# Predictions of a model fitted to DFT for materials that may not exist (not first-principles results)

Compound  Symmetry  Functional  Elastic constant (C33) [GPa]
monoclinic MgAl₆O₁₀  Cm  ML-r2SCAN  393